Estimates, from a fitted model

# ML-estimated static dielectric constant; ML-estimated ΔH_f [eV/atom]; ML-estimated total thermal conductivity [W/mK]; ML-estimated band gap [electronvolts]
manganese cadmium chloride (MnCdCl<sub>4</sub>): 7.3, -1.4, 1.44, 5.03
bismuth yttrium vanadium oxide (Bi<sub>0.28</sub>Y<sub>0.72</sub>VO<sub>4</sub>): 19, -2.8, 2.79, 2.85
indium magnesium tin oxide (In<sub>2</sub>MgSnO<sub>6</sub>): 12, -2.1, 8.5, 3.58
SrMnTe3O9: 15, -1.7, 1.28, 2.79
sodium vanadium zinc oxide (NaVZnO<sub>4</sub>) (No. 148): 7.7, -2.2, 2.33, 3.13
lead tin titanium oxide (PbSn<sub>0.6</sub>Ti<sub>0.4</sub>O<sub>3</sub>): 690, -2.0, 2.27, 3.26
Be0.05Mg0.95O: 10, -3.1, 22.0, 7.75
Sr<sub>3</sub>Tm<sub>4</sub>Nb<sub>3</sub>AuO<sub>18</sub>: 22, -3.2, 1.25, 3.03
rubidium nickel fluoride (Rb<sub>4</sub>Ni<sub>3</sub>F<sub>10</sub>): 5.6, -2.6, 3.06, 5.12
Ti0.25Zr0.25Hf0.25Sn0.05Pb0.2O2: 33, -3.0, 2.09, 3.09
AgBiSWO<sub>8</sub>: 27, -1.5, 0.92, 3.04
lithium thallium oxide (LiTlO<sub>2</sub>): 17, -1.3, 3.91, 2.40
strontium barium tungsten oxide (Sr<sub>0.5</sub>Ba<sub>0.5</sub>WO<sub>4</sub>): 10, -2.8, 2.63, 4.80
dysprosium zirconium tantalum oxide (DyZrTaO<sub>6</sub>): 25, -3.6, 2.57, 4.44
hafnium titanium lead oxide (Hf<sub>0.43</sub>Ti<sub>0.57</sub>PbO<sub>3</sub>): 390, -2.6, 1.84, 3.58
Cu2H2Se2S7: 8, -0.06, 1.77, 1.66
Ta<sub>4</sub>Mn<sub>5</sub>Si<sub>3</sub>O<sub>24</sub>: 15, -2.7, 2.88, 2.34
P2S5: 6.1, -0.24, 3.58, 3.08
Cu<sub>2</sub>Se<sub>3</sub>O<sub>8</sub>: 8, -0.9, 2.54, 2.89
YbY3(InO3)4: 14, -2.9, 5.4, 3.82
barium cerium titanium oxide (Ba<sub>3</sub>CeTi<sub>2</sub>O<sub>9</sub>): 73, -3.5, 2.54, 3.34
Ni2NdSbO6: 13, -2.1, 4.39, 2.72
Dy<sub>2</sub>MnCl<sub>6</sub>O<sub>19</sub>: 6.4, -0.79, 1.85, 3.94
calcium magnesium arsenide (Ca<sub>2</sub>MgAs<sub>2</sub>): 14, -1.2, 2.17, 1.74